ML estimates (not simulated directly)

| crystal | space group | case | theory | remark | result |
|---|---|---|---|---|---|
| P63/mmc CuAlO2(10-10) on Pnna GeAsSe(001) | - | - | ML-r²SCAN+rVV10 with HSE06 band edges | - | ΔE_v (CuAlO2 relative to GeAsSe) 0.1 eV |
| CoPd–a-ZrO2 interface | - | - | ML-r²SCAN | a learned potential made the glass; this method failed a lab check | WF_eff 4.7 eV |
| I-42m Ag2ZnSnS4(103) on P63mc ZnO(0001)A | - | - | ML-r²SCAN+rVV10 | this method failed a lab check | W_sep 1.6 J m-2 |
| KCoSn3O8 | Cm | - | ML-HSE | - | estimated energy gap 3.4 eV |
| LiTlSnF6 | P312 | - | ML-HSE | - | estimated energy gap 5.5 eV |
| YSc5B5Sb2 | I4/mmm | - | ML-r²SCAN | - | estimated energy gap 0.0 eV |
| Si7SnC8 | P-31c | - | ML-r²SCAN | - | effective mass of a hole (m*_h) 0.9 m_e |
| melt-quenched amorphous (In2O3)0.607(Bi2O3)0.262(TiO2)0.131 | - | - | ML-r²SCAN+rVV10 | a learned potential made the glass | energy of formation from the elements -1.8 eV atom⁻¹ |
| Al0.4375Ga0.5625As/GaAs on In0.375Al0.625As(001) | - | - | ML-HSE06 + spin-orbit coupling | this method failed a lab check | ΔE_v (Al0.4375Ga0.5625As relative to GaAs) -0.3 eV |
| CoAl(110) on Hf-ended SrHfO3(010) (orthorhombic perovskite structure) | - | - | ML-r²SCAN+rVV10 | this method failed a lab check | W_sep 1.4 J m-2 |
| ordered LiScSe1.75S0.25 | R-3 | - | ML-r²SCAN+rVV10 and HSE06 | - | high-frequency dielectric constant 6.7 |
| ZrGe2 contact on Ge(100) | - | - | ML-r²SCAN with HSE06 band edges | this method failed a lab check | n-type Schottky barrier 0.5 eV |
| CoPb–a-HfO2 interface, with 7 O/nm² at the interface | - | - | ML-r²SCAN | a learned potential made the glass | unrelaxed work of separation 2.0 J m-2 |
| melt-quenched amorphous (SiO2)0.52(CaO)0.44(SrO)0.04 | - | - | ML-r²SCAN with HSE06's shift | a learned potential made the glass; this method failed a lab check | estimated band gap energy by the Tauc method 6.3 eV |
| amorphous Hf62Co38 oxide | - | - | ML-r²SCAN with HSE06's shift | a learned potential made the glass; this method failed a lab check | estimated band gap energy by the Tauc method 4.2 eV |
| GaSb3Se6 | Cmc21 | - | ML-r²SCAN+rVV10 | - | average electron effective mass 0.5 m_e |
| CaSc2O4 | P21/c | (010) slab | an ML model of the study of adsorption in HSE06+D4 (starting from r²SCAN's structures) | - | E_ads(H) from HSE06+D4 0.6 eV |
| Mo3Si contact on AlN(0001) | - | - | ML-r²SCAN | - | interfacial energy γ 2.6 J m-2 |
| Ac3AsS3 | R3c | neutral S vacancy, S-rich | ML-r²SCAN | - | defect formation energy 4.8 eV |
| CoSn2 contact on ZnS(110) | - | - | ML-r²SCAN with HSE06 band edges | this method failed a lab check | n-type Schottky barrier 1.5 eV |
| NaMgF3(001)/LiNbO3(11-20) heterojunction | - | - | ML-r²SCAN+rVV10 with HSE06 band edges | - | ΔE_v (NaMgF3 relative to LiNbO3) -2.2 eV |
| TiS contact on GaAs(110) | - | - | ML-r²SCAN with HSE06 band edges | this method failed a lab check | n-type Schottky barrier 0.7 eV |
| 1L-ZrSe2 on a HfTe2 electrode | - | - | ML-r²SCAN+rVV10 with HSE06 band edges | this method failed a lab check | n-type Schottky barrier 0.2 eV |
| Ni5Pt3 | Immm | (011) slab | ML-r²SCAN | - | surface energy σ 2.1 J m-2 |
| amorphous Sb67In27S6 | - | - | ML-r²SCAN+rVV10 | a learned potential made the glass | energy of formation from the elements 0.0 eV atom⁻¹ |
| Y0.5Bi0.5ScO3–KNb0.5Sb0.5O3 heterointerface, coherently strained to (001)-oriented K0.5Na0.5Ta0.5Nb0.5O3 | - | - | an ML model of a dielectric-dependent hybrid + spin-orbit coupling | this method failed a lab check | ΔE_c (KNb0.5Sb0.5O3 relative to Y0.5Bi0.5ScO3) -0.8 eV |
| Sr8Sb5I | I-4 | - | ML-r²SCAN | - | bulk modulus 31 GPa |
| GeSi2S6 | Fdd2 | (010) slab | ML-r²SCAN+rVV10 | - | surface energy σ 0.5 J m-2 |
| Sr3Nb4O8Te | C2/m | (110) slab, from the bulk band edges | ML-r²SCAN | - | E_vac − E_VBM 3.3 eV |
| VCu3B2O6 | P63/mmc | (10-10) slab, from the bulk band edges | ML-r²SCAN+U | - | E_vac − E_VBM 5.0 eV |
| Zr3Ta2WO14 | P1 | - | ML-HSE | - | estimated energy gap 4.0 eV |
| Cu3Au(111)/ZrO2-ended cubic perovskite-structured BaZrO3(001) interface | - | - | ML-r²SCAN+rVV10 with HSE06 band edges | - | n-type Schottky barrier 1.9 eV |